Approximate values: calculated results with some random noise added.

If you need the lowest energy found at a separation of 3.56 Å relative to the nearest-neighbor pair (charge state -2) for Mg on Al's site next to N on O's site in alpha-Al2O3 (R-3c) (remark: Mg_Al–N_O(-2) is lower with its parts further apart), approximate r²SCAN gives about -0.83 eV.
For I-doped Ru at 450 K, approximate r²SCAN gives the GB segregation free energy as -1.36 eV.
We report the approximate r²SCAN+rVV10 with HSE06 band edges p-SBH for TmTl(110) (Pm-3m) deposited on HfO2(011) (Pbca) (remark: this method failed a lab check: a barrier's change between two metals on one substrate; 4f levels left out) as about 4.96 eV.
Note on the indium impurity occupying silicon site 1 in plane 4, surrounded by 4 Si, at an amorphous Pt0.50Si0.50 contact on silicon (sample 3): E_seg relative to the bulk with approximate r²SCAN (VASP, relaxed, k points: 4, spin orbit: False) is about -0.09 eV.
The approximate r²SCAN number for the interfacial segregation energy relative to bulk Si0.75Ge0.25 of Sb in place of Ge or Si at the interface of Si0.75Ge0.25 on Si(110) (1.19×10¹⁴ per cm²) (remark: the alloy is an ordered stand-in) is about 0.00 eV.
The table lists the approximate r²SCAN three-dimensional diffusion barrier (upper limit) for Sn migration by the interstitial mechanism in GeO2 (P3121, α-quartz, charge +2) as 1.6 eV.
In approximate r²SCAN+rVV10 with HSE06 band edges, the band offset VBM(BaSe3) − VBM(AuBr) associated with P-421m BaSe3(100) on P42/ncm AuBr(001) is 0.1 eV.
